ML-r2SCAN+rVV10 gives Rh(001) in contact with Nb2C(0001) (remark: this method failed a lab check) a work of separation of 6.22 J/m². ML-r2SCAN gives the gallium–hafnium anti-site defect pair in HfCuGa5 (#123) (charge: 0) an energy to exchange two nearby atoms of 1.30 eV. ML-r2SCAN predicts that a (100)-oriented ScZr6NbN8 surface (#225) has a work function of 2.18 eV. ML-r2SCAN gives a (111)-oriented Tl2SeBr6 surface (#225) an ionization potential of 6.72 eV. ML-r2SCAN predicts that Ca6PdIn5 (#83) has a shear modulus of 20.2 GPa. ML-PBEsol predicts that YMg4Pt2 (#136) has a resistivity at 300 K of 19.1 μΩ cm. ML-r2SCAN+rVV10 gives a film of P63/mmc Ta4AlC3(0001) on Cmcm InPO4(011) (remark: this method failed a lab check) a work of separation of 2.68 J/m². ML-r2SCAN+rVV10 predicts that single-layer BiOBr in contact with Ti2CCl2 has a unrelaxed work of separation of 0.23 J/m². ML-HSE06+SOC predicts that GaAs/In0.5625Al0.4375P on Ge(110) (remark: this method failed a lab check) has an electron barrier from the first layer into the second of 0.12 eV. ML-r2SCAN gives Sc8Ti21Mo7N42 (#12) (remark: without LO-TO splitting) a highest zone-center phonon frequency of 726 cm⁻¹. ML-r2SCAN+rVV10 predicts that In10Ga4Se21 (#159) has a hole mass of 2.65 m_e. ML-r2SCAN predicts that a neutral Ru-site vacancy in K2RuO4 (#70) (μ_Ru at the Ru-rich limit) has a formation energy of 5.81 eV. ML-HSE06 gives CuH21C17SO5 (Pmma) an electronic permittivity of 2.71. ML-r2SCAN predicts that a (111)-oriented Pu3Al2Tc6 surface (#125) has a work function of 3.53 eV. ML-r2SCAN+rVV10 predicts that I41/amd Mo2N(001) on Cmce KO(010) (remark: this method failed a lab check) has a work of separation of 1.12 J/m². ML-r2SCAN with HSE06's shift gives non-crystalline Ga–Sb–B–Te (32 at.% Ga, 20 at.% Sb, 7 at.% B and 41 at.% Te) (remark: a learned potential made the glass; this method failed a lab check) a predicted Tauc gap of 0.74 eV.